ErZn12 on GaN(10-10) / ML-r²SCAN with HSE06 band edges (remark: this method failed a lab check; 4f levels left out) / electron barrier 1.12 eV
InGaP2 (110)–NbNi3 interface / ML-r²SCAN with HSE06 band edges (remark: this method failed a lab check) / electron barrier 0.81 eV
GaP (110)–Au3Zn interface / ML-r²SCAN with HSE06 band edges (remark: this method failed a lab check) / electron barrier 1.48 eV
3C-SiC (001)–W interface / ML-r²SCAN with HSE06 band edges (remark: this method failed a lab check) / electron barrier 0.53 eV